# Surrogate-model predictions for real and hypothetical materials (not calculations)

ML-DFT-r2SCAN gives BaTa$_2$O$_6$ [P6$_3$/mcm] a formation energy from the elements of -3.24 eV atom⁻¹.